Surrogate-model predictions for known or invented materials (not calculations).

[ML-r2SCAN+rVV10 with HSE06 band edges] orthorhombic MnCa2P2 (Ibam, #72), magnesium incorporated on the calcium sublattice, defect formation energy minimized over growth conditions (remark: further charges may be stable): E_form (E_F at midgap) = 0.65 eV
[ML-r2SCAN+rVV10 with HSE06 band edges] Pmn21 Cu3PSe4(010) on P42/mnm GeO2(110): valence band offset (Cu3PSe4 relative to GeO2) = 3.32 eV